Predictions of a model fitted to DFT for materials that may not exist

P$_{4}$S$_{3}$Te$_{2}$ [Pnma], (120) facet
functional: ML-r²SCAN+rVV10
surface energy: 0.18 J/m²

Ti3N2 [P-1], (01-1) surface
functional: ML-r²SCAN
surface energy: 2.02 J/m²

RhIrSi [Pnma], (010) surface
functional: ML-r²SCAN
surface energy: 2.28 J/m²

MnNa$_{2}$As$_{2}$ [Ibam], (100) facet
functional: ML-r²SCAN
surface energy: 0.32 J/m²

Hg$_{2}$Ga$_{3}$Se$_{3}$S$_{2}$ [P$\bar{1}$], (013) facet
functional: ML-r²SCAN+rVV10
surface energy: 0.38 J/m²

Al$_{2}$Cu$_{2}$Ca$_{3}$O$_{5}$S$_{2}$ [I4/mmm], (112) facet
functional: ML-r²SCAN
surface energy: 1.08 J/m²

PtCa$_{6}$P$_{2}$ [P$\bar{6}$2m], (10$\bar{1}$1) facet
functional: ML-r²SCAN
surface energy: 0.70 J/m²

LiErMo2O8 [P2/c], (111) surface
functional: ML-r²SCAN
surface energy: 0.53 J/m²

La$_{2}$IBrNF [Ibam], (110) facet
functional: ML-r²SCAN
surface energy: 0.31 J/m²

TlTa3O9 [P21/m], (20-1) surface
functional: ML-r²SCAN+U
surface energy: 0.93 J/m²

PbPd$_{2}$Lu$_{2}$ [P4/mbm], (110) facet
functional: ML-r²SCAN
surface energy: 1.26 J/m²

AgLi$_{2}$As [Cmcm], (110) facet
functional: ML-r²SCAN
surface energy: 0.50 J/m²

BaGe [Cmcm], (001) surface
functional: ML-r²SCAN
surface energy: 0.48 J/m²

Ga$_{2}$CaO$_{4}$ [Pnma], (111) facet
functional: ML-r²SCAN
surface energy: 1.41 J/m²

Hg$_{3}$Mg$_{8}$SrSe$_{12}$ [P1], (011) facet
functional: ML-r²SCAN
surface energy: 0.42 J/m²

LaHfTcB6 [P6mm], (10-12) surface
functional: ML-r²SCAN
surface energy: 2.06 J/m²

Fe$_{2}$Au$_{6}$Zn [P4$_{2}$/mnm], (110) facet
functional: ML-r²SCAN
surface energy: 1.03 J/m²

VHfN$_{2}$ [I4$_{1}$/amd], (100) facet
functional: ML-r²SCAN
surface energy: 1.56 J/m²

Pd$_{2}$TaTi [P4/mmm], (212) facet
functional: ML-r²SCAN
surface energy: 2.15 J/m²

Co$_{9}$Fe$_{3}$ZrSi$_{7}$ [R3], (02$\bar{2}$1) facet
functional: ML-r²SCAN
surface energy: 2.28 J/m²

YRb$_{5}$S$_{4}$ [P2/m], (11$\bar{1}$) facet
functional: ML-r²SCAN
surface energy: 0.23 J/m²

SnGa$_{2}$Mg$_{5}$ [Fmmm], (100) facet
functional: ML-r²SCAN
surface energy: 0.66 J/m²

C$_{8}$H$_{8}$CuN$_{2}$O$_{6}$ [P2$_{1}$/c], (102) facet
functional: ML-r²SCAN
surface energy: 0.21 J/m²

Pd$_{3}$In$_{2}$Zr [R$\bar{3}$m], (11$\bar{2}$3) facet
functional: ML-r²SCAN
surface energy: 1.22 J/m²